Estimated by a model fitted to DFT

According to surrogate HSE06, the sodium–sodium complex (Na_i–Na_i) in tungstenite (WS2) (space group P63/mmc, hexagonal) has a pairing energy for (Na_i–Na_i)⁰ from Na_i⁺¹ + Na_i⁺¹ + 2 e⁻ (> 0 is attractive) of -0.41 eV.
At the ML-predicted r²SCAN level, Ru migration by the interstitial mechanism in SiC (space group F-43m) (3C, charge +3) shows a migration barrier of 2.91 eV.
According to ML-predicted HSE06, the calcium–sodium complex (Ca_Zr–Na_Zr) in ordered Hf0.5Zr0.5O2 (space group Pc, monoclinic) (chemically ordered alloy) has a pairing energy for (Ca_Zr–Na_Zr)⁰ from Ca_Zr⁰ + Na_Zr⁰ (> 0 is attractive) of 1.03 eV.
According to ML-HSE06, the silver–germanium complex (Ag_Ga–Ge_Ga) in GaN has a pairing energy for (Ag_Ga–Ge_Ga)⁺¹ from Ag_Ga⁰ + Ge_Ga⁺¹ (> 0 is attractive) of 0.21 eV.
At the surrogate HSE06 level, the silicon–tungsten complex (Si_S–W_Mo) in molybdenite (MoS2) (space group P63/mmc, hexagonal) (remark: shallow levels aren't counted) shows a (0/−1) charge transition level above the VBM of 0.77 eV.
According to ML-estimated HSE06, the indium–zinc complex (In_Zn–Zn_i) in ZnO (remark: shallow levels aren't counted) has a (+3/+1) charge transition level above the VBM of 2.22 eV.
At the ML-predicted HSE06 level, the aluminum–tellurium complex (Al_Hf–Te_O) in monoclinic HfO2 shows a pairing energy for (Al_Hf–Te_O)⁻¹ from Al_Hf⁻¹ + Te_O⁰ (> 0 is attractive) of 1.7 eV.
At the estimated HSE06 level, the tungsten–tungsten complex (W_Al–W_Al) in AlAs shows a pairing energy for (W_Al–W_Al)⁺⁴ from W_Al⁺² + W_Al⁺² (> 0 is attractive) of -0.83 eV.
At the estimated HSE06 level, the arsenic–iron complex (As_Si–Fe_i) in Si shows a pairing energy for (As_Si–Fe_i)⁺¹ from As_Si⁺¹ + Fe_i⁰ (> 0 is attractive) of -0.01 eV.
At the surrogate HSE06 level, the copper–gallium complex (Cu_i–Ga_i) in β-Ga2O3 (remark: shallow levels aren't counted) shows a (+4/+2) charge transition level above the VBM of 2.71 eV.
According to ML-predicted HSE06, Ga on C's site next to interstitial Cu in C (space group Fd-3m) has a pairing energy for (Ga_C–Cu_i)⁰ from Ga_C⁻¹ + Cu_i⁺¹ (> 0 is attractive) of 1.64 eV.
According to estimated HSE06, niobium interstitial migration in orthorhombic Si2N2O (space group Cmc21, orthorhombic) (charge state +2) has a migration barrier of 0.9 eV.
At the ML-r²SCAN level, vacancy-mediated carbon diffusion on the titanium sublattice in TiN shows a migration barrier of 3.44 eV.
According to estimated HSE06, the niobium–carbon complex (Nb_Sn–C_i) in rutile SnO2 has a pairing energy for (Nb_Sn–C_i)⁰ from Nb_Sn⁺¹ + C_i⁰ + e⁻ (> 0 is attractive) of 0.72 eV.
At the ML-HSE06 level, Ge on Al's site next to Se on O's site in alpha-Al2O3 (space group R-3c) shows a pairing energy for (Ge_Al–Se_O)⁺¹ from Ge_Al⁺¹ + Se_O⁰ (> 0 is attractive) of 0.5 eV.
At the ML-predicted HSE06 level, the arsenic–potassium complex (As_O–K_i) in alpha-quartz SiO2 (remark: shallow levels aren't counted) shows a (+1/0) charge transition level above the VBM of 2.85 eV.
At the estimated HSE06 level, the nitrogen–tellurium complex (N_O–Te_O) in HfSiO4 (space group I41/amd, tetragonal) (remark: shallow levels aren't counted) shows a (+2/+1) charge transition level above the VBM of 1.9 eV.
According to ML-estimated HSE06, the germanium–tin complex (Ge_Zr–Sn_Si) in zircon-type ZrSiO4 (remark: shallow levels aren't counted) has a (+1/0) charge transition level above the VBM of 0.39 eV.
According to ML-HSE06, phosphorus interstitial migration in tetragonal SrTiO3 (space group I4/mcm, tetragonal) (charge state +1) has a migration barrier of 1.17 eV.
According to surrogate HSE06, the aluminum–selenium complex (Al_Si–Se_N) in β-Si3N4 has a pairing energy for (Al_Si–Se_N)⁻² from Al_Si⁻¹ + Se_N⁻¹ (> 0 is attractive) of -0.46 eV.
According to ML-predicted HSE06, the tungsten–germanium complex (W_Ge–Ge_i) in α-quartz GeO2 (space group P3121, trigonal) has a pairing energy for Fermi level at the conduction band minimum (> 0 is attractive) of 1.87 eV.
According to surrogate HSE06, the tin–hydrogen complex (Sn_La–H_i) in hexagonal La2O3 (space group P-3m1, trigonal) has a pairing energy for neutral pair from neutral constituents (> 0 is attractive) of 3.42 eV.
According to estimated HSE06, the tin–zirconium complex (Sn_Zn–Zr_Zn) in cubic ZnS (remark: shallow levels aren't counted) has a (+2/0) charge transition level above the VBM of 2.24 eV.
At the ML-HSE06 level, the tellurium–zirconium complex (Te_Sb–Zr_Ga) in GaSb shows a pairing energy for (Te_Sb–Zr_Ga)⁰ from Te_Sb⁺¹ + Zr_Ga⁺¹ + 2 e⁻ (> 0 is attractive) of 0.21 eV.
At the ML-HSE06 level, the copper–hydrogen complex (Cu_i–H_i) in cubic In2O3 (remark: shallow levels aren't counted) shows a (+3/+2) charge transition level above the VBM of 1.03 eV.
According to ML-estimated r²SCAN, Al migration by the interstitial mechanism in InP (space group F-43m) (zinc-blende, charge +1) has a migration barrier of 1.23 eV.
At the ML-predicted HSE06 level, the fluorine–iron complex (F_O–Fe_Mg) in MgO (remark: shallow levels aren't counted) shows a (0/−1) charge transition level above the VBM of 6.36 eV.
According to ML-HSE06, the copper–nitrogen complex (Cu_i–N_i) in ZnSe has a pairing energy for Fermi level at the conduction band minimum (> 0 is attractive) of 0.8 eV.
According to surrogate HSE06, the tellurium–potassium complex (Te_O–K_i) in cuprite (Cu2O) has a pairing energy for Fermi level in the middle of the gap (> 0 is attractive) of 0.2 eV.
According to estimated HSE06, the beryllium–fluorine complex (Be_B–F_i) in c-BAs has a pairing energy for neutral pair from neutral constituents (> 0 is attractive) of 1.93 eV.
According to ML-predicted HSE06, an aluminum-for-titanium substitution next to vanadium at an interstitial site in rutile TiO2 (remark: shallow levels aren't counted) has a (+3/+2) charge transition level above the VBM of 0.27 eV.
At the ML-predicted HSE06 level, the iron–tantalum complex (Fe_Ga–Ta_Ga) in CuAu-type In0.5Ga0.5As (chemically ordered alloy) shows a pairing energy for (Fe_Ga–Ta_Ga)⁰ from Fe_Ga⁻¹ + Ta_Ga⁺¹ (> 0 is attractive) of 0.43 eV.